ML-HSE06+SOC predicts that the GaAs$_{1-x}$P$_{x}$ (x = 0.3125)–GaAs$_{1-x}$P$_{x}$ (x = 0.375) heterointerface, coherently strained to (110)-oriented Ge (remark: this method failed a lab check) has a valence band offset E$_{v}$(GaAs$_{0.6875}$P$_{0.3125}$) − E$_{v}$(GaAs$_{0.625}$P$_{0.375}$) of 0.02 eV.

ML-HSE06+SOC gives In0.0625Al0.9375As/In0.9375Al0.0625As on GaSb(001) (remark: this method failed a lab check) a valence band offset E$_{v}$(In$_{0.0625}$Al$_{0.9375}$As) − E$_{v}$(In$_{0.9375}$Al$_{0.0625}$As) of -0.13 eV.

ML-HSE06+SOC predicts that the In$_{x}$Ga$_{1-x}$P (x = 0.1875)–In$_{x}$Ga$_{1-x}$P (x = 0.375) heterointerface, coherently strained to (001)-oriented InP (remark: this method failed a lab check) has a valence band offset E$_{v}$(In$_{0.1875}$Ga$_{0.8125}$P) − E$_{v}$(In$_{0.375}$Ga$_{0.625}$P) of 0.08 eV.

ML-HSE06+SOC gives In0.25Ga0.75As0.9375P0.0625/GaAs0.8125Sb0.1875 on AlP(001) (remark: this method failed a lab check) a valence band offset E$_{v}$(In$_{0.25}$Ga$_{0.75}$As$_{0.9375}$P$_{0.0625}$) − E$_{v}$(GaAs$_{0.8125}$Sb$_{0.1875}$) of -0.26 eV.

ML-HSE06+SOC predicts that the Al$_{0.4375}$Ga$_{0.5625}$As$_{0.4375}$Sb$_{0.5625}$–MgS$_{1-x}$Te$_{x}$ (x = 0.25) heterointerface, coherently strained to (001)-oriented AlP$_{0.5}$Sb$_{0.5}$ (remark: this method failed a lab check) has a valence band offset E$_{v}$(Al$_{0.4375}$Ga$_{0.5625}$As$_{0.4375}$Sb$_{0.5625}$) − E$_{v}$(MgS$_{0.75}$Te$_{0.25}$) of 1.69 eV.

ML-HSE06+SOC predicts that the In$_{0.9375}$Ga$_{0.0625}$As$_{0.9375}$Sb$_{0.0625}$–In$_{0.25}$Al$_{0.75}$As$_{0.6875}$Sb$_{0.3125}$ heterointerface, coherently strained to (001)-oriented InP (remark: this method failed a lab check) has a valence band offset E$_{v}$(In$_{0.9375}$Ga$_{0.0625}$As$_{0.9375}$Sb$_{0.0625}$) − E$_{v}$(In$_{0.25}$Al$_{0.75}$As$_{0.6875}$Sb$_{0.3125}$) of 0.21 eV.

ML-HSE06+SOC gives GaAs0.5625Sb0.4375/In0.1875Al0.1875Ga0.625As on Ge(110) (remark: this method failed a lab check) a valence band offset E$_{v}$(GaAs$_{0.5625}$Sb$_{0.4375}$) − E$_{v}$(In$_{0.1875}$Al$_{0.1875}$Ga$_{0.625}$As) of 0.62 eV.

ML-HSE06+SOC gives GaAs0.125Sb0.875/In0.9375Al0.0625As0.6875P0.3125 on Zn0.25Cd0.75Se(001) (remark: this method failed a lab check) a valence band offset E$_{v}$(GaAs$_{0.125}$Sb$_{0.875}$) − E$_{v}$(In$_{0.9375}$Al$_{0.0625}$As$_{0.6875}$P$_{0.3125}$) of 0.77 eV.